compound & space group & case & theory & remark & result \\
\hline
HgMg₂SiTe₃Se & Cm & - & ML-HSE06 with spin-orbit coupling where it matters, over all directions & - & electron effective mass m* 0.26 m_0 \\
Ni₂BO₃F & Pnma & V_{F} center & ML-DD-RSH-CAM & further charges may be stable & charge-state transition level (+/0) referenced to the VBM 4.6 eV \\